Estimates for ideal, clean interfaces

tetragonal WB(112) on NaTl-type LiGa(100); estimated r²SCAN+rVV10; interfacial work of separation 2.71 J/m2
Ce(111)/RuO2(101); estimated r²SCAN+rVV10 (remark: this method has passed no lab check, and failed one on pairs that react); interfacial work of separation 5.29 J/m2
rhombohedral Ca2PI(10-14) on cubic MgSe(100); estimated r²SCAN+rVV10; interfacial work of separation 0.51 J/m2
pyrochlore Bi2Ir2O7(110) on orthorhombic BaZnF4(010); estimated r²SCAN+rVV10 (remark: this method failed a lab check: work of separation); interfacial work of separation 0.68 J/m2